These calculated values have been blurred a little, so none is exact.

Going by approximate r²SCAN, the energy barrier for three-dimensional migration for iron interstitial migration in cubic ZnTe (No. 216, zinc-blende, q=+1, unpaired electrons: 3) (remark: The search reached its limit of time before it had tried every likely hop, so a lower path is likelier than usual) should be about 0.33 eV.
Approximate r²SCAN energy barrier for three-dimensional migration for boron interstitial migration in cubic Si (No. 227, diamond-cubic, q=+1): 0.9 eV.
The short answer is that the approximate HSE energy barrier for three-dimensional migration for bromine interstitial migration in cubic AlAs (No. 216, zinc-blende, q=+1) is about 1.13 eV.
Entry for phosphorus interstitial migration in cubic Cu₂O (No. 224, cuprite, q=+1) (remark: At the highest saddle the closed shell isn't the lowest electronic state): approximate r²SCAN energy barrier for three-dimensional migration = 1.36 eV.
For the copper–vacancy pair moving on the magnesium sublattice in cubic MgO (No. 225, rock-salt, q=-2, unpaired electrons: 1) (remark: The lowest form has the vacancy as far from the guest as the definition allows, so they may repel, and be kept together only by the definition), we find the approximate HSE energy barrier for three-dimensional migration to be about 2.2 eV.
For manganese interstitial migration in cubic C (No. 227, diamond-cubic, q=+1), the approximate HSE energy barrier for three-dimensional migration is about 2.27 eV.
We consider silver interstitial migration in tetragonal TiO₂ (No. 136, rutile, q=+1), for which the approximate r²SCAN migration energy barrier along the [0 0 1] direction is about 0.58 eV.
The short answer is that the approximate HSE energy barrier for three-dimensional migration for antimony interstitial migration in cubic ZnSe (No. 216, zinc-blende, q=+3) is 0.06 eV.
Approximate r²SCAN energy barrier for three-dimensional migration for the selenium–vacancy pair moving on the carbon sublattice in cubic C (No. 227, diamond-cubic, q=0) (remark: r2SCAN's barrier changed by +0.40 eV from the smaller supercell to the larger, so it may not be converged in the cell's size; The program warned of excitonic_instability at the lowest form or on the highest hop, so an electronic state may not be the lowest; At the highest saddle the closed shell isn't the lowest electronic state): 8.97 eV.
Question: For molybdenum interstitial migration in cubic Ge (No. 227, diamond-cubic, q=+1, unpaired electrons: 1) (remark: The search reached its limit of time before it had tried every likely hop, so a lower path is likelier than usual; The program warned of excitonic_instability at the lowest form or on the highest hop, so an electronic state may not be the lowest; If the spin changes on the way, to 3 unpaired electrons, the barrier in r2SCAN could be as low as 0.68 eV; If the spin changes on the way, to 5 unpaired electrons, the barrier in r2SCAN in the smaller cell could be as low as 0.83 eV), what is the energy barrier for three-dimensional migration in approximate HSE? Answer: about 1.3 eV.
